Properties predicted by machine learning

orthorhombic ZrO2 (Pca21), N at the O position (N(O)); ML-r²SCAN, against HSE06's band edges; distance of the deepest charge transition level from the closer band edge: 2.2 eV
tetragonal ScIr28Rh7 (P4/mmm); ML-r2SCAN; abs(P(E_F)): 3 %